Machine-learning estimates, not calculations

Formula, Symmetry, System, Method, Remark, Result
ZrHfO4, #7, "Be–Al complex (BeHf–AlZr), an ordered alloy", ML-DFT-HSE06, -, association energy (> 0 is attractive) for neutral pair from neutral constituents 1.29 eV
bixbyite Y2O3, #206, "interstitial B diffusion, q=+3", ML-estimated DFT-HSE06, -, migration barrier 2.13 eV
α-Al2O3, R-3c, Na on Al's site next to S on O's site, surrogate DFT-HSE06, shallow levels aren't counted, E_CBM - E(4+/3+) 6.98 eV
rutile TiO2, #136, "interstitial Cr diffusion, q=+2", ML-estimated DFT-r2SCAN, -, migration barrier 1.43 eV
2H-WS2, P63/mmc, In on W's site next to N on S's site, ML-DFT-HSE06, -, "association energy (> 0 is attractive) for n-type limit, E_F = E_c -0.89 eV"
diamond (C), -, Mo–B complex (MoC–BC), ML-estimated DFT-HSE06, -, association energy (> 0 is attractive) for E_F = E_v + E_g/2 2.35 eV
rhombohedral AlLaO3, #167, "interstitial Co diffusion, q=+2", surrogate DFT-r2SCAN, -, migration barrier 2.37 eV
rutile SnO2, -, Cl–Hf complex (Cl_i–Hf_Sn), ML-predicted DFT-HSE06, shallow levels aren't counted, E(2+/+) - E_VBM 0.37 eV
monoclinic HfO2, P21/c, F on O's site next to interstitial Cr, ML-predicted DFT-HSE06, -, association energy (> 0 is attractive) for (F_O-Cr_i)[4+] formed from F_O[+] + Cr_i[3+] -0.64 eV
α-quartz SiO2, -, Ga–B complex (GaO–BSi), ML-predicted DFT-HSE06, -, association energy (> 0 is attractive) for (B_Si-Ga_O)[2+] formed from B_Si[0] + Ga_O[2+] 5.07 eV
β-Si3N4, P63/m, As on Si's site next to P on Si's site, surrogate DFT-HSE06, -, association energy (> 0 is attractive) for (As_Si-P_Si)[0] formed from As_Si[−] + P_Si[+] 1.19 eV
BN, #216, Ba–As complex (BaB–AsB), estimated DFT-HSE06, -, association energy (> 0 is attractive) for (As_B-Ba_B)[3+] formed from As_B[2+] + Ba_B[+] -0.65 eV
HfSiO4, #141, Si–Nb complex (SiHf–NbSi), ML-predicted DFT-HSE06, shallow levels aren't counted, E(2+/+) - E_VBM 0.34 eV
BeO, P63mc, "C migration by the interstitial mechanism, wurtzite, charge 0", ML-estimated DFT-HSE06, -, migration barrier 1.74 eV
monoclinic ZrO2, -, W–Al complex (WZr–AlZr), estimated DFT-HSE06, shallow levels aren't counted, E(0/−) - E_VBM 3.8 eV
4H-SiC, P63mc, Au on C's site next to Au on C's site, ML-predicted DFT-HSE06, -, association energy (> 0 is attractive) for (Au_C-Au_C)[3−] formed from Au_C[2−] + Au_C[−] 0.42 eV
CuAu-I ordered InGaAs2, P-4m2, "N on As's site next to a vacancy of In, an ordered alloy", estimated DFT-HSE06, shallow levels aren't counted, E(−/2−) - E_VBM 0.38 eV
NiSi, Pnma, "Mo migration by the vacancy mechanism, orthorhombic, on Si's site, paired with a vacancy of Si", surrogate DFT-r2SCAN, -, migration barrier 1.82 eV
GaN, -, Re–Cd complex (ReGa–CdGa), ML-estimated DFT-HSE06, -, association energy (> 0 is attractive) for (Cd_Ga-Re_Ga)[+] formed from Cd_Ga[−] + Re_Ga[2+] 1.11 eV
zinc-blende AlAs, F-43m, P on Al's site next to interstitial H, ML-predicted DFT-HSE06, -, association energy (> 0 is attractive) for (P_Al-H_i)[−] formed from P_Al[0] + H_i[−] 0.63 eV
orthorhombic Si2N2O, #36, "interstitial Mn diffusion, q=0", estimated DFT-r2SCAN, -, migration barrier 0.43 eV
Ge, -, "interstitial Lu diffusion, q=+3", ML-predicted DFT-HSE06, -, migration barrier 1.34 eV
wurtzite AlN, P63mc, vacancy of Al next to interstitial Cr, ML-estimated DFT-HSE06, shallow levels aren't counted, E(0/−) - E_VBM 2.81 eV
cubic In2O3, -, vacancy–Be complex (VIn–BeIn), surrogate DFT-HSE06, -, association energy (> 0 is attractive) for (Be_In-V_In)[−] formed from Be_In[−] + V_In[0] 0.62 eV